Estimates for ideal, clean interfaces

At the surrogate r²SCAN+rVV10 level, Nb3Pt (110) [Pm-3n] on top of Sr2SnS4 (100) [Ama2] (remark: this method failed a lab check: work of separation) shows a work of separation of 2.71 J/m².
According to surrogate r²SCAN+rVV10, P6/mmm VB2(10-12) on P-3m1 Sc2C(0001) has a work of separation of 3.49 J/m².
At the surrogate r²SCAN+rVV10 level, PbBr2 (100) [Pnma] on top of SrSi6N8 (100) [Imm2] shows a work of separation of 1.28 J/m².
According to surrogate r²SCAN+rVV10, Ta3N5 (110) [Cmcm] on top of YTaO4 (001) [P2/c] has a work of separation of 1.48 J/m².
According to surrogate r²SCAN+rVV10, YGe (010) [Cmcm] on top of YPt2 (110) [Fd-3m] has a work of separation of 2.96 J/m².
At the surrogate r²SCAN+rVV10 level, YSi2 (11-20) [P6/mmm] on top of Hf5Te4 (110) [I4/m] shows a work of separation of 1.21 J/m².
According to surrogate r²SCAN+rVV10, Pd (111) deposited on Sr2TiO4 (001) (remark: this method failed a lab check: a work of adhesion's change between two substrates) has a work of separation of 1.12 J/m².
According to surrogate r²SCAN+rVV10, P4/mmm FeNi(101) on P63/mmc Ru2B3(10-11) has a work of separation of 4.58 J/m².